ML-r2SCAN with HSE06 band edges predicts that a substitutional B impurity at the Si site in As₂MgSi [I-42d, tetragonal] (in the growth environment that most promotes this defect) (remark: further charges may be stable) has a formation energy (E_F = E_g/2) of 1.39 eV. ML-r2SCAN with HSE06 band edges predicts that a Ga self-interstitial in GaO₄Ta [P2/c, monoclinic] (in the growth environment that most promotes this defect) (remark: further charges may be stable) has a formation energy (E_F = E_g/2) of -0.17 eV. ML-r2SCAN with HSE06 band edges predicts that a substitutional O impurity at the N site in GaN₃Y₂ [Cm, monoclinic] (in the growth environment that most promotes this defect) (remark: further charges may be stable) has a formation energy (E_F = E_g/2) of -0.01 eV. ML-r2SCAN+rVV10 with HSE06 band edges gives a substitutional N impurity at the Se site in InSbSe [Pm, monoclinic] (in the growth environment that most promotes this defect) (remark: further charges may be stable) a formation energy (E_F = E_g/2) of 2.33 eV. an ML model of the study of a defect (r2SCAN+rVV10, against HSE06's band edges, with one trapped carrier's self-interaction removed) gives a substitutional Na impurity at the Mg site in ordered Mg₀.₄Cd₀.₆Se [I-4m2, tetragonal] (remark: further charges may be stable) a ΔH_f of the defect at E_F = E_VBM + E_g/2 in its most favorable growth limit of 0.62 eV. ML-r2SCAN+rVV10 with HSE06 band edges gives a substitutional Li impurity at the Cd site in Cd₂SeTe₂Zn [Cmc2₁, orthorhombic] (in the growth environment that most promotes this defect) (remark: further charges may be stable) a formation energy (E_F = E_g/2) of 0.12 eV. an ML model of the study of a defect (r2SCAN+rVV10, against HSE06's band edges) gives interstitial Al in Ag2Ga2TeSe3 [C2] (remark: further charges may be stable) a ΔH_f of the defect at E_F = E_VBM + E_g/2 in its most favorable growth limit of 2.96 eV. ML-r2SCAN+rVV10 with HSE06 band edges gives a Bi-on-Ra antisite defect in Bi₂Ca₂Ra₂S [I4/mmm, tetragonal] (in the growth environment that most promotes this defect) (remark: further charges may be stable) a formation energy (E_F = E_g/2) of 2.06 eV.